crystal & symmetry & case & theory & remark & result \\
\hline
La$_{3}$AuIn$_{2}$Se$_{8}$ & I$\bar{4}$2d & In on the La site (InLa), in the growth that favours it most & ML-r2SCAN with HSE06 band edges & further charges may be stable & formation energy with the Fermi level at midgap 0.84 eV \\
hafnium germanate (HfGeO$_{4}$) & I4$_{1}$/amd & interstitial Cu atom ($\mathrm{Cu_{i}}$) & an ML model of the study of a defect (r2SCAN, against HSE06's band edges) & further charges may be stable & mid-gap defect formation energy in the most favourable chemical-potential limit 2.76 eV \\
As2SeS2 & P21/c & Sn on As's site, in the growth that favours it most & ML-r2SCAN+rVV10 with HSE06 band edges & further charges may be stable & formation energy with the Fermi level at midgap 1.00 eV \\
Cu$_{2}$CdGeTe$_{2}$Se$_{2}$ & Fmm2 & Mg-on-Cu substitution (MgCu), in the growth that favours it most & ML-r2SCAN+rVV10 with HSE06 band edges & further charges may be stable & formation energy with the Fermi level at midgap 0.73 eV \\
MgGaON & Pca2$_{1}$ & interstitial Pt atom ($\mathrm{Pt_{i}}$) & an ML model of the study of a defect (r2SCAN, against HSE06's band edges) & further charges may be stable & mid-gap defect formation energy in the most favourable chemical-potential limit 6.58 eV \\
TiSnO$_{4}$ & Cmmm & Sm-on-Ti substitution (SmTi) & an ML model of the study of a defect (r2SCAN, against HSE06's band edges) & further charges may be stable & mid-gap defect formation energy in the most favourable chemical-potential limit 2.82 eV \\
BaTm$_{2}$O$_{4}$ & P$\bar{6}$ & interstitial H atom ($\mathrm{H_{i}}$) & an ML model of the study of a defect (r2SCAN, against HSE06's band edges) & further charges may be stable & mid-gap defect formation energy in the most favourable chemical-potential limit 0.48 eV \\
beryllium telluride (BeTe) & P4$_{2}$/mnm & interstitial H atom ($\mathrm{H_{i}}$) & an ML model of the study of a defect (r2SCAN, against HSE06's band edges) & further charges may be stable & mid-gap defect formation energy in the most favourable chemical-potential limit 1.51 eV \\
RhGeSe3 & R-3 & Se vacancy, in the growth that favours it most & ML-r2SCAN+rVV10 with HSE06 band edges & further charges may be stable & formation energy with the Fermi level at midgap 1.80 eV \\
Hg$_{3}$SeS$_{2}$ & Cc & interstitial Na atom ($\mathrm{Na_{i}}$) & an ML model of the study of a defect (r2SCAN+rVV10, against HSE06's band edges) & further charges may be stable & mid-gap defect formation energy in the most favourable chemical-potential limit 0.01 eV \\
Zn2MoO4(TeO3) & P21 & As on Te's site, in the growth that favours it most & ML-r2SCAN with HSE06 band edges & further charges may be stable & formation energy with the Fermi level at midgap 1.74 eV \\
ZnAl2SnP4 & I-42m & Si on P's site & an ML model of the study of a defect (r2SCAN, against HSE06's band edges) & further charges may be stable & mid-gap defect formation energy in the most favourable chemical-potential limit 1.72 eV \\